# Neural-network predictions for known or invented materials (not calculations)

[ML-r2SCAN+rVV10] Ti₃C₂Cl₂/1L WSe₂ contact: unrelaxed work of separation = 0.3 J/m²
[ML-r2SCAN+rVV10] cubic ZrN (100)/orthorhombic BaSi₂O₅ (100) junction (remark: this method failed a lab check): work of separation = 0.4 J/m²
[ML-r2SCAN meta-GGA] BaPd₂Hg₂ in I4/mmm, (101) facet: work function = 2.8 eV
[ML-HSE06 hybrid DFT] Tb₅Sc₂In₃Si₅O₂₅ in P2₁/c: electronic permittivity = 3.4
[ML-r2SCAN meta-GGA] amorphous Al₂O₃ covered by crystalline Ni₃Cr (remark: a learned potential made the glass): unrelaxed work of separation = 2.0 J/m²
[ML-HSE06 hybrid DFT] KPb₂P₅O₁₅ in Pc: estimated band gap = 6.1 eV
[ML-r2SCAN+rVV10] BaMg₅Sb₄ in P3̄m1, one antimony and one magnesium atom with their lattice sites swapped, charge: 0: energy to exchange two nearby atoms = 3.4 eV
[ML-r2SCAN meta-GGA] amorphous zirconium-iron (66 at.% Zr and 34 at.% Fe) (remark: a learned potential made the glass): density = 6.9 g/cm³
[ML-r2SCAN+rVV10] CsIn₇HS₁₁ in P6₃mc, neutral S vacancy (V_S), S-rich growth conditions: formation energy = 1.1 eV
[ML-r2SCAN meta-GGA] Nd₅Sc₄Ga₁₀Ir₂Rh₂ in Cmmm: plasma frequency = 2.4 eV
[ML-HSE06 hybrid DFT] SiB₃ (triboron silicide) in Imma, (110) facet, from the bulk band edges: ionization potential = 5.3 eV
[ML-r2SCAN with HSE06 band edges] MgSeO3 in Pnma, Co on Mg's site (remark: further charges may be stable): transition level above valence band (+1/0) = 0.8 eV
[ML-r2SCAN with HSE06 band edges] NiSb₂/SiGe (110) (remark: this method failed a lab check): electron barrier = 0.8 eV
[ML-r2SCAN+U] ZnCo3O7 in R-3: formation energy = -1.0 eV per atom
[ML-r2SCAN with HSE06's shift] amorphous Ge-doped MgO (12 cation % Ge) (remark: a learned potential made the glass; this method failed a lab check): estimated Tauc gap = 4.1 eV
[ML-r2SCAN meta-GGA] MoAl₂C₂ in C2, (310) facet: work function = 4.3 eV
[ML-r2SCAN+rVV10] bilayer Cu2As4S3Cl2 (remark: this method failed a lab check): work of separation = 0.35 J/m²
[ML-RPBE] InGeSi in P-3m1, (0001) surface: adsorption energy of C by RPBE = 4.3 eV
[ML-r2SCAN+rVV10] tetragonal CuInSe₂ (110)/rhombohedral CaCN₂ (011̄2) junction (remark: this method failed a lab check): work of separation = 0.6 J/m²
[ML-r2SCAN+rVV10] TlBC4N4 in I41/a, (101) surface: ionization potential = 8.0 eV
[ML-r2SCAN meta-GGA] Y₈P₃S₄ in R3̄m, (101̄4) facet: work function = 2.8 eV
[ML-HSE06 hybrid DFT] ordered Hg₀.₅Cd₀.₅Te in P3m1: estimated band gap = 0.6 eV
[ML-r2SCAN+rVV10] Cu4Ge4As4SeO3 in Pnnm: plasma frequency = 1.2 eV
[ML-HSE06 hybrid DFT] C₁₇H₁₀AgGe₅N₄O₂ in P1̄: estimated band gap = 1.5 eV
[ML-r2SCAN+rVV10] monolayer HfS2 on NbC(100): unrelaxed work of separation = 0.9 J/m²
[ML-r2SCAN meta-GGA] amorphous Ta-Al-O (cation ratio Ta:Al = 58:42) (remark: a learned potential made the glass): static dielectric constant = 13
[ML-r2SCANh] Bi₄Nb₁₀TcTeO₃₆ in P1̄: estimated band gap = 2.4 eV
[ML-r2SCAN+rVV10 with HSE06 band edges] BaGa₂As₂ in P2₁/c, Ni substitutional on As (Ni_As), under the most favorable growth conditions for the defect (remark: further charges may be stable): formation energy with Fermi level in mid gap = 1.6 eV
[ML-r2SCAN+rVV10] amorphous C44Si45H11 at 2.134 g/cm³ (remark: a learned potential made the glass): formation energy = 0.3 eV/atom
[ML-HSE06 hybrid DFT] AgV₂Te₄ in Fd3̄m: estimated band gap = 0.0 eV
[ML-r2SCAN meta-GGA] Zn₂₄Co₅Pt₃₅ in P3̄m1, (0001) facet: surface energy = 1.3 J/m²
[ML-r2SCAN meta-GGA] Rb₆CaF₈ in R3̄: formation energy = -3.1 eV per atom